Read every value below as a machine-learned estimate of what the stated method would give, not as a calculation or measurement. Some random noise has been added.

What does ML-estimated DFT (r2SCAN) give for the relaxed separation work (lower of the values for leaving the impurity on the film or on the substrate) of the Au (111)/B-terminated ReB2 (0001) boundary decorated with H at a dose of 2.0e14 cm^-2 (remark: not checked against measurements)? about 0.7 J m⁻².
What does ML-estimated DFT (r2SCAN) give for the relaxed film-substrate work of separation of Al (001) on ReB2 (10-10) with 1.1e15 Cl atoms per square centimetre where the two meet (remark: not checked against measurements)? about 0.66 J m⁻².
As for an overlayer of Bi (0001) on AlN (10-10) with C at a coverage of 2/3 ML at the buried interface (remark: not checked against measurements), the work of separation with ML-estimated DFT (r2SCAN) comes out at 0.7 J m⁻².
Our ML-estimated DFT (r2SCAN) estimate of the relaxed separation work (lower of the values for leaving the impurity on the film or on the substrate) for an interface holding N at a dose of 1.0e15 cm^-2 between W (110) and SrMoO3 (110) (remark: not checked against measurements) is about 1.7 J m⁻².
